# Properties predicted by machine learning for known or invented materials (not simulated directly)

formula & symmetry & system & functional & remark & result \\
\hline
MgCd$_{2}$Te$_{3}$ & No. 36 & - & ML-r2SCANh & - & enthalpy of formation -0.77 eV atom⁻¹ \\
BaSr$_{2}$Al$_{2}$N$_{4}$(110) surface & No. 52 & - & ML-r²SCAN & - & ionization potential 1.89 eV \\
NdZn$_{4}$ & No. 63 & - & ML-r2SCAN, quasi-harmonic to first order & - & r²SCAN orientation-averaged coefficient of linear thermal expansion at 300 K 17.5 ppm/K \\
β-AlIn$_{0.25}$Ga$_{0.75}$O$_{3}$/β-Al$_{0.5}$In$_{0.25}$Ga$_{1.25}$O$_{3}$ heterostructure (substrate: β-Al$_{0.75}$Ga$_{1.25}$O$_{3}$(010)) & - & - & an ML model of a dielectric-dependent hybrid+SOC & this method failed a lab check & valence-band edge of β-AlIn$_{0.25}$Ga$_{0.75}$O$_{3}$ above that of β-Al$_{0.5}$In$_{0.25}$Ga$_{1.25}$O$_{3}$ -0.19 eV \\
Cu3Si & P-3c1 & (10-10) surface & ML-GGA-PBEsol & - & vacuum work function 4.72 eV \\
ZnH$_{2}$ & No. 136 & - & ML-r²SCAN & - & hole mass 0.53 m_e \\
Zr$_{6}$FeAl$_{2}$ on top of InGaP$_{2}$(110) & - & - & ML-r²SCAN & - & specific interface energy γ$_{i}$ -0.85 J/m² \\
Rb$_{2}$CdSnTe$_{4}$ & No. 121 & - & ML-r2SCAN+rVV10 & - & lattice contribution to the thermal conductivity at 300 K (directional average, single isotope per element, r2SCAN + BTE) 1.04 W/m·K \\
SnS & No. 83 & - & ML-r2SCAN and r2SCAN+rVV10 & - & static dielectric constant 15.0 \\
ScAs on top of 3C-SiC(100) & - & - & ML-r2SCAN with HSE06 band edges & this method failed a lab check & n-type Schottky barrier 0.41 eV \\
Cu$_{4}$P$_{3}$Se$_{4}$(001) surface & No. 2 & - & ML-LDA & - & ionization potential 5.18 eV \\
Gd$_{4}$Hf$_{3}$O$_{12}$ & No. 14 & - & ML-r²SCAN & - & predicted VBM–CBM gap 4.63 eV \\